| Compound | Space group | Theory | Result |
|---|---|---|---|
| AgAuS | Cmcm | ML-r2SCAN | effective hole mass 0.5 m0 |
| Na6MgO4 | P63mc | ML-r2SCAN | conduction-band effective mass 0.4 m0 |